# Values estimated by a neural network for possibly hypothetical materials (not simulated directly)

[ML-r²SCAN+rVV10] Pt₃SiCa₄ [P4̄3m, no. 215]: modulus of rigidity (G) = 21.1 GPa
[ML-HSE06] BaAl₂Ge₂O₈ [C2/c, no. 15], Ga_Ge (remark: further charges may be stable): acceptor ionization energy (0/−1) = 1.49 eV
[ML-r2SCAN] SrMn₄ZnCu₂S₈ [I4/mcm, no. 140]: estimated E_gap = 0.19 eV
[ML-HSE06 + spin-orbit coupling] Hg₀.₅Cd₀.₅S₀.₆₂₅Se₀.₃₁₂₅Te₀.₀₆₂₅/In₀.₅Al₀.₅As₀.₇₅P₀.₂₅ interface on a (001) InP substrate (remark: this method failed a lab check): E_v(Hg₀.₅Cd₀.₅S₀.₆₂₅Se₀.₃₁₂₅Te₀.₀₆₂₅) - E_v(In₀.₅Al₀.₅As₀.₇₅P₀.₂₅) = -0.24 eV
[ML-r2SCAN] Ge₁₀CuIr₅ [I422, no. 97]: estimated E_gap = 0.00 eV
[ML-r²SCAN+rVV10] RbLiCeBr₆ [P3̄1c, no. 163], neutral v_Li, at the Li-rich extreme: formation enthalpy = 4.39 eV
[ML-r2SCAN] amorphous W84Ti12N4 (remark: a learned potential made the glass; the modulus is about 15% above a fully relaxed glass's): modulus of elasticity in tension = 214 GPa
[ML-HSE06 + spin-orbit coupling] InₓGa₁₋ₓSb (x = 0.3125)/InAs interface on a (110) GaSb substrate (remark: this method failed a lab check): E_c(InAs) - E_c(In₀.₃₁₂₅Ga₀.₆₈₇₅Sb) = -0.87 eV